| compound | symmetry | method | result |
|---|---|---|---|
| GaInEr2La4Sb3 | P1, no. 1 | ML-DFT-r2SCAN | reflectance (633 nm) 41.4 % |
| Y4GdSi2 | Pnnm, no. 58 | ML-DFT-r2SCAN | log moment slope with log volume 0.15 |
| Al2MnSeO8 | Cmmm, no. 65 | ML-r2SCAN+U | Poisson ratio 0.234 |
| MnMg2Ba2F10 | C2/m, no. 12 | ML-r2SCAN+U | predicted least direct gap slope with log volume -2.13 eV |